Machine-learning estimates, not calculations

With ML-r²SCAN+rVV10, we obtain for cubic MgSe2 (100) with a MAX-phase Ti2GaN (10-11) overlayer (remark: this method failed a lab check: work of separation) a work of separation per unit area of 2.24 J/m^2. With ML-r²SCAN+rVV10, we obtain for AlB2-type ThNi2 (10-11) with a hexagonal Hf5Si3 (10-10) overlayer a work of separation per unit area of 3.55 J/m^2. With ML-r²SCAN+rVV10, we obtain for hexagonal InGaO3 (10-10) with an orthorhombic Ti3B4 (001) overlayer (remark: this method failed a lab check: work of separation) a work of separation per unit area of 2.27 J/m^2. Calculations on I4/mcm CuAl2(110) on Fm-3m Cu(111) with ML-r²SCAN+rVV10 yield a work of separation per unit area of 2.89 J/m^2. Calculations on tetragonal CoPt (100) with a body-centered cubic potassium (111) overlayer with ML-r²SCAN+rVV10 yield a work of separation per unit area of 1.84 J/m^2. Calculations on a zinc (0001) coating on Ti-terminated titanium aluminum carbide 312 (0001) with ML-r²SCAN+rVV10 (remark: this method has passed no lab check, and failed one on pairs that react) yield an interface separation energy of 3.39 J/m^2. Calculations on Fd-3m ScNi2(111) on P4/mbm YB4(110) with ML-r²SCAN+rVV10 yield a work of separation per unit area of 4.1 J/m^2. With ML-r²SCAN+rVV10, we obtain for tetragonal AgYTe2 (100) with a tetragonal iron palladium (101) overlayer (remark: this method failed a lab check: work of separation) a work of separation per unit area of 1.46 J/m^2. Calculations on tetragonal copper dialuminide (211) with an orthorhombic platinum digermanide (110) overlayer with ML-r²SCAN+rVV10 yield a work of separation per unit area of 1.81 J/m^2. Calculations on chalcopyrite CaGeN2 (001) with a tetragonal diplatinum silicide (100) overlayer with ML-r²SCAN+rVV10 (remark: this method failed a lab check: work of separation) yield a work of separation per unit area of 2.35 J/m^2. Calculations on an AgMg (110) coating on platinum silicide (111) with ML-r²SCAN+rVV10 (remark: this method has passed no lab check, and failed one on pairs that react) yield an interface separation energy of 2.32 J/m^2. With ML-r²SCAN+rVV10, we obtain for a lanthanum (001) coating on zinc aluminate (001) (remark: this method failed a lab check: a work of adhesion's change between two substrates) an interface separation energy of 1.68 J/m^2.